Surrogate-model predictions for possibly hypothetical materials (not first-principles results)

formula  symmetry  functional  mean imaginary dielectric constant ε₂ due to interband transitions at wavelengths of 800 to 2500 nm
Sc2GaCo6Bi3  I4/m  ML-r²SCAN+rVV10  26.4
orthorhombic SmMg₆Ga  Amm2  ML-DFT (r2SCAN)  60.8
tetragonal Ca₃La₃Ta₃Ga₄Si₁₁  P4/mmm  ML-DFT (r2SCAN)  31.4
orthorhombic Ni₂CuAs  Cmcm  ML-DFT (r2SCAN)  33.2
monoclinic Ba₃Pt₄Zn₂  C2/m  ML-DFT (r2SCAN)  21.0
rhombohedral Y₆SbSe₅  R3̄m  ML-r²SCAN+rVV10  12.8
tetragonal CoTiRh₂  P4/mmm  ML-DFT (r2SCAN)  30.2
Ba6CaY3Al2Au2  I4/mmm  ML-DFT (r2SCAN)  29.5
trigonal La₆ZnCu₂Ni₉Te₁₂  P3̄m1  ML-DFT (r2SCAN)  14.8
tetragonal PtMn₄Zn₅  P4/mmm  ML-DFT (r2SCAN)  39.7
rhombohedral Hf₆Mg₆CoRh₂  R3̄m  ML-DFT (r2SCAN)  45.3
monoclinic Ce₆GeAs₂Se₃  C2/m  ML-r²SCAN+rVV10  8.6